These calculated values have been blurred a little, so none is exact.

Applied to the (Y_{Zr}–La_{Hf}) defect complex in HZO (Pc, compositionally ordered alloy), approximate r²SCAN gives the metastable transition level above valence band (-1/-2) as 0.32 eV.
If you need the metastable transition level above valence band (+2/+1) for the (S_{O}–F_{O}) defect complex in monoclinic hafnia (remark: a level of F_O–S_O may be missing), approximate r²SCAN gives 0.31 eV.
What does approximate r²SCAN give for the metastable transition level above valence band (-1/-2) of the (Y_{Zr}–F_{O}) defect complex in HZO (Pc, compositionally ordered alloy)? about 4.67 eV.
The short answer is that the approximate HSE06 metastable transition level above valence band (+1/0) for the (H_{i}–Ga_{Cd}) defect complex in cadmium telluride is about 0.04 eV.
In approximate HSE06, the metastable transition level above valence band (-2/-3) associated with the (Mg_{Zr}–Ge_{Zr}) defect complex in monoclinic zirconium dioxide (P21/c) is about 3.52 eV.
Modelling the (H_{i}–O_{N}) defect complex in sinoite (disilicon dinitride oxide) with approximate HSE06, one finds that the metastable transition level above valence band (0/-1) is about 6.2 eV.
The approximate HSE06 metastable transition level above valence band (0/-1) for the (H_{i}–Ga_{Al}) defect complex in aluminum nitride is about 1.57 eV.
Here the metastable transition level above valence band (-1/-2) for the (F_{O}–Al_{Si}) defect complex in α-quartz silicon dioxide (P3221) is given by approximate r²SCAN as about 5.66 eV.
This section concerns the (V_{O}–N_{O}) defect complex in anatase titania (I41/amd) (remark: a level of N_O–v_O may be missing), whose metastable transition level above valence band (+4/+3) in approximate r²SCAN is about 1.42 eV.
We consider the (V_{O}–Mg_{Al}) defect complex in θ-aluminum oxide (C2/m), for which the approximate r²SCAN metastable transition level above valence band (+1/0) is 3.32 eV.
Our approximate HSE06 estimate of the metastable transition level above valence band (+4/+3) for N on O's site in beta-Ga2O3 (C2/m) is 1.1 eV.
For reference, the approximate r²SCAN metastable transition level above valence band (0/-1) for the (Cl_{O}–C_{Al}) defect complex in sapphire (aluminum oxide) (remark: C_Al–Cl_O can rearrange into a lower defect) is 4.75 eV.
The metastable transition level above valence band (-1/-2) for the (H_{i}–Si_{Hf}) defect complex in hafnon (hafnium orthosilicate), according to approximate HSE06, is about 7.03 eV.
As for the (H_{i}–F_{O}) defect complex in magnesia, the metastable transition level above valence band (+2/+1) with approximate r²SCAN comes out at 4.0 eV.
Approximate HSE06 predicts the metastable transition level above valence band (+1/0) for the (V_{O}–C_{O}) defect complex in monoclinic zirconium dioxide to be 2.22 eV.
The metastable transition level above valence band (+2/+1) for the (F_{O}–F_{O}) defect complex in bixbyite scandia, according to approximate r²SCAN, is about 4.7 eV.
For C on O's site next to Y on Hf's site in monoclinic HfO2 (P21/c), the approximate r²SCAN metastable transition level above valence band (0/-1) is 2.41 eV.
Approximate HSE06 puts the metastable transition level above valence band (+2/+1) for the (V_{O}–F_{O}) defect complex in beta-gallium(III) oxide (C2/m) at 1.80 eV.
